{"compound": "Tl4Bi4MoO11", "space_group": "No. 143", "method": "ML-HSE06", "predicted electronic band gap [eV]": 2.60}